Machine-learning estimates, not calculations

We ran ML-predicted r2SCAN+rVV10 on cubic antiperovskite Sr<sub>3</sub>BiN(110) covered by A15 Nb<sub>3</sub>Au(110) (remark: this method failed a lab check: work of separation) and found that its ideal work of separation is 2.5 J/m2. We ran ML-predicted r2SCAN+rVV10 on Fm-3m Ca(111) on C2/m MgV2O6(001) (remark: this method failed a lab check: work of separation) and found that its ideal work of separation is 2.5 J/m2. When hexagonal YCu<sub>5</sub>(0001) covered by fluorite-type PtIn<sub>2</sub>(111) is calculated with ML-predicted r2SCAN+rVV10, the ideal work of separation is 2.1 J/m2. When trigonal TiS<sub>2</sub>(0001) covered by tetragonal Cu<sub>2</sub>HgSiTe<sub>4</sub>(001) is calculated with ML-predicted r2SCAN+rVV10, the ideal work of separation is 0.4 J/m2. When cuprite Cu<sub>2</sub>O(111) covered by cubic ScAl<sub>3</sub>(111) is calculated with ML-predicted r2SCAN+rVV10 (remark: this method failed a lab check: work of separation), the ideal work of separation is 3.8 J/m2. We ran ML-predicted r2SCAN+rVV10 on B1 CdO(100) covered by tetragonal BaNb<sub>4</sub>O<sub>6</sub>(001) (remark: this method failed a lab check: work of separation) and found that its ideal work of separation is 1.5 J/m2. When A15 Nb<sub>3</sub>Te(110) covered by B2 YbIn(110) is calculated with ML-predicted r2SCAN+rVV10, the ideal work of separation is 3 J/m2. We ran ML-predicted r2SCAN+rVV10 on cubic HgF<sub>2</sub>(111) covered by trigonal Ag<sub>2</sub>BaS<sub>2</sub>(0001) and found that its ideal work of separation is 0.6 J/m2.